Task: estimate the ML-DFT (r2SCAN) result for Al and Rh on each other's sites in RhAl in Pnma (charge: 0).
Answer: ΔE for site exchange of a nearby atom pair 2.6 eV

Task: estimate the ML-r²SCAN, averaged at 300 K, over all directions result for pyrochlore Pr2Sn2O7.
Answer: mean hole effective mass m_h* 2.0 m0